# Machine-learning estimates for real and hypothetical materials (not calculations)

Sr11Ca5Cd2Mo2W3O33 (I4/m) by ML-r²SCAN => optical dielectric constant calculated with r2SCAN 4.20